Output of a DFT surrogate for known or invented materials (not first-principles results):

At the ML-r2SCAN level, cubic Ca3LaTe4 (space group Pm-3m, no. 221) shows an enthalpy of formation of -1.9 eV per atom.
According to an ML model of the study of a defect (r2SCAN+rVV10, against HSE06's band edges), interstitial H in Sn2Te5 (space group C2/m) (remark: further charges may be stable) has a defect formation energy at mid-gap under the most favorable growth conditions of 1.3 eV.
According to ML-r2SCAN+rVV10, Os(0001) deposited on TiO2(101) (rutile structure) (remark: this method failed a lab check) has a W_sep of 1.7 J m⁻².
According to ML-r2SCAN+rVV10 with HSE06 band edges, Fe(110) on C(111) (diamond structure) has a Schottky barrier height for electrons of 3.9 eV.